Estimates, from a fitted model

# ML-estimated lattice parameter a [ångströms]; ML-estimated coefficient of thermal conductivity [W/(m K)]; ML-estimated shear modulus [GPa]
Cs₂RbAl₃F₁₂ (R-3m, #166): 6.9 1.7 25.3
AlMnPt₂ (Fm-3m, #225): 6.04 37 55
Sc₄Si₆Ir₇ (Im-3m, #229): 8.1 12 125
I4/m Dy8O37Pt4Sr13Zn4: 8.6 1.6 61
ZnH (P6₃mc, #186): 3.57 4.9 25.0
ZnCa₂Cl₂O₂ (I4/mmm, #139): 3.74 2.9 35.9
P63cm BaLi2PtO4: 6.12 2.6 38.3
ZrSTe₀.₁Se₀.₉ (P-3m1, #164): 3.81 4.2 24.4
La₄InSbSe₉ (P4₁2₁2, #92): 10.6 0.55 23.6
TaTlSi₃O₉ (P-6c2, #188): 6.7 2.3 45.7
MoCo₁₂B₆ (R-3m, #166): 7.3 16 112
NdMn₅In₆Fe (P6/mmm, #191): 7.3 8 43.6
R-3 Rb8PtO6: 10.5 1.0 13.4
IrPb₂ (P4/mmm, #123): 6.17 12 28.6
Nb₅Ge₂Rh (I4/mcm, #140): 8.0 11 95
I4/mcm Cr2S: 4.99 5.7 64
Gd₄FeMg (F-43m, #216): 12.6 1.2 21.5
Zn₁.₆₈₅Al₂.₂₁S₄.₈₅Sb₀.₁₅ (P6₃mc, #186): 4.19 2.7 30.5
GdSiAg₂ (Fm-3m, #225): 7.5 16 36.0
BiCu₄.₇Mn₂.₃O₁₂ (Im-3, #204): 7.6 3.1 73
Fm-3m Yb6O23: 6.10 3.3 35.5
Ge₂AsO₂ (I4/mmm, #139): 5.23 5.0 24.4
Ba₃Ta₂Cd₀.₉Ni₀.₁O₉ (P-3m1, #164): 5.82 2.2 70
P-3m1 Ba0.1Be2P2Sr0.9: 3.90 5.7 54
R-3m Nb2Zn17: 7.9 29 56
CaPtN (P4₂/mmc, #131): 3.82 17 53
Ni₀.₃₆Co₀.₆₄ (Fm-3m, #225): 3.49 140 82
Rb₀.₂Sn₁.₈PdC₂ (P-3m1, #164): 5.31 15 34.8
NaGaC₃ (Pa-3, #205): 5.87 5.0 20.3
Sr₂NiNa₂(SeO)₂ (I4/mmm, #139): 4.34 1.6 26.2
AsPtSe (P2₁3, #198): 5.95 11 46.8
As₄Pb₉Se₁₅ (R3m, #160): 6.6 0.53 14.2